Machine-learning estimates for known or invented materials (not simulated directly)

crystal & method & remark & electron barrier from the first layer into the second [eV] \\
\hline
ZnTe/In0.1875Al0.8125Sb on GaSb(001) & ML-HSE06+SOC & this method failed a lab check & -0.1 \\
MgSSe (Se content 75%)/Hg$_{0.3125}$Mg$_{0.6875}$S$_{0.875}$Te$_{0.125}$ heterojunction grown on MgS$_{0.5}$Se$_{0.5}$(110) & ML-HSE06+SOC & this method failed a lab check & -1.0 \\
InGaP (In content 50%)/Al$_{0.375}$Ga$_{0.625}$As$_{0.5}$P$_{0.5}$ heterojunction grown on GaAs(001) & ML-HSE06+SOC & this method failed a lab check & 0.0 \\
Si$_{0.625}$Ge$_{0.34375}$Sn$_{0.03125}$/Ge heterojunction grown on Ge(110) & ML-HSE06+SOC & this method failed a lab check & 0.2 \\
In$_{0.4375}$Ga$_{0.5625}$As$_{0.9375}$Sb$_{0.0625}$/In$_{0.1875}$Al$_{0.5}$Ga$_{0.3125}$N heterojunction grown on InP(001) & ML-HSE06+SOC & this method failed a lab check & 0.6 \\
In0.0625Ga0.9375P/Al0.1875Ga0.8125As on GaAs(110) & ML-HSE06+SOC & this method failed a lab check & 0.0 \\
In$_{0.1875}$Al$_{0.125}$Ga$_{0.6875}$As$_{0.875}$Sb$_{0.125}$/InGaSb (In content 18.75%) heterojunction grown on InP(001) & ML-HSE06+SOC & this method failed a lab check & 0.5 \\
Si0.09375Ge0.90625/In0.8125Ga0.1875As0.4375P0.5625 on Al0.625Ga0.375P(001) & ML-HSE06+SOC & this method failed a lab check & -0.3 \\
AlGaAs (Al content 87.5%)/Al$_{0.4375}$Ga$_{0.5625}$As$_{0.9375}$Sb$_{0.0625}$ heterojunction grown on Si$_{0.1875}$Ge$_{0.8125}$(001) & ML-HSE06+SOC & this method failed a lab check & 0.2 \\
In$_{0.5}$Ga$_{0.5}$As$_{0.5}$Sb$_{0.5}$/AlPSb (Sb content 62.5%) heterojunction grown on AlAs$_{0.0625}$P$_{0.9375}$(001) & ML-HSE06+SOC & this method failed a lab check & 0.0 \\
Zn$_{0.125}$Cd$_{0.5}$Mg$_{0.375}$S$_{0.4375}$Se$_{0.5625}$/In$_{0.75}$Al$_{0.25}$As$_{0.8125}$P$_{0.1875}$ heterojunction grown on InP(001) & ML-HSE06+SOC & this method failed a lab check & -0.1 \\
InAlAs (In content 12.5%)/GaAsSb (Sb content 50%) heterojunction grown on ZnSe(001) & ML-HSE06+SOC & this method failed a lab check & 0.1 \\
AlAsSb (Sb content 87.5%)/MgSeTe (Te content 12.5%) heterojunction grown on InP(110) & ML-HSE06+SOC & this method failed a lab check & 0.0 \\
In$_{0.875}$Al$_{0.125}$As$_{0.5}$P$_{0.5}$/InAlP (In content 87.5%) heterojunction grown on AlAs$_{0.5}$P$_{0.5}$(001) & ML-HSE06+SOC & this method failed a lab check & 0.2 \\
Si$_{0.21875}$In$_{0.78125}$/In$_{0.0625}$Al$_{0.3125}$Ga$_{0.625}$As$_{0.5}$P$_{0.5}$ heterojunction grown on Ge(001) & ML-HSE06+SOC & this method failed a lab check & 0.6 \\
ZnMgTe (Zn content 43.75%)/CdSe heterojunction grown on GaSb(110) & ML-HSE06+SOC & this method failed a lab check & -1.6 \\